These notes report only estimates from a machine-learned model of what the named methods would give, not calculations or measurements. Some random noise has been added.

The ML-predicted r2SCAN data give the interfacial segregation energy for Be occupying one Si site at the buried interface of Zr5Si3-covered Si(111) (remark: an idealized interface) as -1.8 eV.
The short answer is that the ML-predicted r2SCAN segregation energy for an interstitial Pd atom at an interface site in the Os (hcp)/Ge(001) stack (remark: an idealized interface) is about -1.7 eV.
The ML-predicted r2SCAN functional places the segregation energy per atom (most stable interface position minus a position inside the semiconductor) for an interstitial Cr atom at the Pt/Si(110) interface (remark: an idealized interface) at -1.8 eV.
For the H_i defect where amorphous Dy0.6Hf0.4O1.7 meets SiGe3(001) (remark: an idealized interface; a learned potential made the glass), the interfacial segregation energy (energy at the preferred interface site, taking the semiconductor interior as zero) at the ML-predicted r2SCAN level of theory is -2.24 eV.
